Predictions of a model fitted to DFT (not first-principles results).

Calculations on Y4GeTe2O (P2/m) with ML-r2SCAN+rVV10 yield a bulk modulus of 78 GPa.
With ML-r2SCAN, quasi-harmonic to first order, we obtain for orthorhombic NaV2O4 (No. 59) an average linear CTE at room temperature (r2SCAN) of 13.5 ppm/K.
With ML-r2SCAN+rVV10, we obtain for the Na(110)–rutile-type SnO2(100) interface (remark: this method failed a lab check) a work of separation (WoS) of 1.69 J m-2.
Calculations on orthorhombic Zr2HgIn3 (No. 65) with ML-r²SCAN yield an unscreened plasma frequency of 4.16 eV.